At the ML-r2SCAN level, AgMg2Sn9 (P4/mmm, no. 123) shows a lowest plasma frequency of 6.53 eV.